Predictions of a model fitted to DFT for real and hypothetical materials (not first-principles results):

With ML-HSE06 + SOC, we obtain for the junction between Al0.1875Ga0.8125N and In0.25Al0.3125Ga0.4375N, (10−10) orientation, at the in-plane lattice constant of GaN (remark: this method failed a lab check) a conduction band offset ΔEc (positive if lower in Al0.1875Ga0.8125N) of -0.5 eV.
With ML-r2SCAN and r2SCAN+rVV10, we obtain for C6H7BrO3 in P212121, orthorhombic a high-frequency relative permittivity of 2.7.